Estimates from a network trained on simulations for possibly hypothetical materials (not simulated directly)

We ran ML-r2SCAN+rVV10 on La₂₁MoO₈Ra₃Sn₇ (P3̄m1) and found that its Young's modulus is 82 GPa.

We ran ML-DFT-r2SCAN on ordered MnAs₀.₁₂₅P₀.₈₇₅Pd (R3̄m) and found that its Young's modulus is 101 GPa.

When Ca₅F₆MgO₆W (P1) is calculated with ML-DFT-r2SCAN, the Young's modulus is 127 GPa.

We ran ML-DFT-r2SCAN on Fe₇RhSi₈ (P1̄) and found that its Young's modulus is 285 GPa.

We ran ML-r2SCAN+rVV10 on Bi₂F₈La₂OSe (P2/c) and found that its Young's modulus is 82 GPa.

We ran ML-DFT-r2SCAN on Li₄S₈SbY₃ (R3̄m) and found that its Young's modulus is 80 GPa.

We ran ML-r2SCAN+rVV10 on ZnBiAs (C2) and found that its Young's modulus is 47.5 GPa.

We ran ML-DFT-r2SCAN on MgAl2GeP4 (Pc) and found that its Young's modulus is 109 GPa.